Machine-learning estimates, not calculations

| Compound | Method | Remark | Interface separation energy [J/m2] |
|---|---|---|---|
| I4/mcm Hf2Si(101) on I-42m NiSi3P4(100) | estimated r2SCAN+rVV10 | this method failed a lab check: work of separation | 3.31 |
| Hf2Ge (112) [I4/mcm]/HfS3 (001) [P2_1/m] interface | estimated r2SCAN+rVV10 | this method failed a lab check: work of separation | 2.31 |
| Ibam Ba2ZnAs2(010) on R-3m BaNiF6(11-20) | estimated r2SCAN+rVV10 | - | 2 |
| Zr3Ge (100) [P4_2/n]/Sr2Ru3O10 (10-1) [C2/m] interface | estimated r2SCAN+rVV10 | - | 6.2 |
| Ti2GaN (0001) [P6_3/mmc]/SmRh (110) [Pm-3m] interface | estimated r2SCAN+rVV10 | - | 3.46 |
| NiSi (001) [Pnma]/CoAl (111) [Pm-3m] interface | estimated r2SCAN+rVV10 | - | 4.72 |
| F-43m ZnTe(110) on I4/mmm KrF2(101) | estimated r2SCAN+rVV10 | - | 1.29 |
| Ti2InN (10-10) [P6_3/mmc]/Os (0001) [P6_3/mmc] interface | estimated r2SCAN+rVV10 | - | 2.71 |
| TiSb2 (110) [I4/mcm]/Ti5Si4 (001) [P4_12_12] interface | estimated r2SCAN+rVV10 | - | 2.52 |
| Fm-3m Cs2GeF6(110) on Fm-3m Li2Te(110) | estimated r2SCAN+rVV10 | - | 0.44 |
| Pm-3m VTc(110) on Cmcm ZrGe2(001) | estimated r2SCAN+rVV10 | - | 3.44 |
| Pt3Si (11-1) [C2/m]/Co (0001) [P6_3/mmc] interface | estimated r2SCAN+rVV10 | - | 3.82 |